Machine-learning estimates, not calculations

Task: estimate the estimated r2SCAN+rVV10 result for the tetragonal NbPd3(112)/orthorhombic CaAg(010) interface.
Answer: work of separation 2.3 J/m2